Estimated by a model fitted to DFT

crystal	system	method	remark	(+/0) CTL above the VBM [eV]
4H-silicon carbide	Cl-Zn pair (ClC–ZnSi)	estimated HSE06	shallow levels aren't counted	2.46